PdTe2/Bi2Te3 monolayer contact / ML-r2SCAN+rVV10 with HSE06 band edges (remark: this method failed a lab check) / n-type SBH -0.37 eV
a-Se-Te-As (41 at.% Te and 18 at.% As, balance Se) / ML-r2SCAN+rVV10 (remark: a learned potential made the glass) / mass density (ρ) 5.04 g/cm³
Cu4Ge4Tm3 (Immm) / ML-r2SCAN / bulk modulus B0 113 GPa
Co2Hg2Pd2Ta5 (I4/mmm), (001) surface / ML-r2SCAN / E_ads(H) from r2SCAN 0.26 eV
Yb3Ge5/c-BN (110) metal-semiconductor junction / ML-r2SCAN / areal energy density of the interface 3.45 J m-2
BiKNiSr (Ama2) / ML-HSEsol / predicted band gap 0.74 eV
CMn2Rh2 (P-3m1), (0001) surface / an ML model of the study of adsorption in HSE06+D4 (starting from r2SCAN's structures) / ΔE_ads(OH) at the HSE06-D4 level 0.12 eV
HfAl3/ZnSe (110) metal-semiconductor junction / ML-r2SCAN with HSE06 band edges (remark: this method failed a lab check) / n-type SBH 0.68 eV
As4Bi2K3Li3S12 (P1) / ML-G0W0 with spin-orbit coupling / predicted band gap 2.53 eV
Al0.7Sc0.3O1.29N0.14/WS2 monolayer heterojunction / ML-r2SCAN with hybrid band edges (remark: a learned potential made the glass; this method failed a lab check) / conduction-edge offset (Al0.7Sc0.3O1.29N0.14 relative to WS2) 2.04 eV
Ge6SbN7 (P31c) / ML-HSE06 / predicted band gap 2.59 eV
CdMg5O6 (C2/m) / ML-HSE06 / high-frequency relative permittivity 3.28